compound  method  specific interfacial energy [J m-2]
HfMo2 on a diamond (111) substrate  ML-r²SCAN  3.05